Surrogate-model predictions

ML-estimated HSE06 run on w-AlN, N interstitial beside Sb on the Al site finished: pair binding energy for a Fermi level at the valence band's top = -2.29 eV
ML-predicted HSE06 run on 4H-SiC (P63mc), Ti on Si's site next to vanadium (V, which isn't a vacancy) on Si's site finished: binding energy of the complex (Ti_Si^× + vanadium_Si′ -> (Ti_Si-vanadium_Si)′, energy cost of separating the pair) = 0.19 eV
ML-HSE06 run on ZnTe (F-43m), H_int [+1], zinc-blende finished: activation energy for migration = 0.5 eV
estimated HSE06 run on alpha-Al2O3 (R-3c), Ge_Al-N_i pair finished: energy gain upon Ge_Al(+1) + N_i(+1) → Ge_Al–N_i(+2) = -0.27 eV
surrogate HSE06 run on rutile GeO2 (P42/mnm), In on Ge's site next to Sb on Ge's site finished: energy lowering upon pairing, In_Ge(-1) + Sb_Ge(+1) → In_Ge–Sb_Ge(0) = 0.41 eV
estimated HSE06 run on wurtzite GaN, complex of a F interstitial and an extra, interstitial K atom finished: defect-pair binding energy for F_i(-1) + K_i(+1) → F_i–K_i(0) = 0.87 eV
ML-estimated HSE06 run on polar orthorhombic HfO2 (Pca21), Li on Hf's site next to interstitial F finished: complex binding energy, Li_Hf(-3) + F_i(-1) → Li_Hf–F_i(-4) = 0.14 eV
estimated HSE06 run on bixbyite In2O3 (Ia-3), manganese atom at an interstitial site beside silicon substituting for indium (remark: shallow levels aren't counted) finished: +4/+3 thermodynamic level (from VBM) = 1.06 eV
surrogate HSE06 run on cubic Y2O3 (Ia-3), 1NN complex of the Sr_Y substitutional defect with a vacancy left by a missing Y atom finished: complex binding energy for total charge -4 = -0.69 eV
surrogate HSE06 run on HfZrO4 (Pc), nearest-neighbour configuration of the Ti_Zr substitutional defect and a single Mn atom replacing Zr, an ordered alloy (remark: shallow levels aren't counted) finished: 0/-1 transition level relative to the CBM (downward) = 3.63 eV
ML-HSE06 run on α-quartz SiO2, Cu_i defect paired with an interstitial Cr atom at nearest-neighbour distance (remark: shallow levels aren't counted) finished: thermodynamic charge transition level (+3/+2) from the valence band = 1.59 eV
surrogate HSE06 run on InGaZnO4 (P2/m), Al atom occupying an In site paired with a Ga_O substitution, an ordered alloy finished: pair binding energy for a Fermi level at the valence band's top = 1.17 eV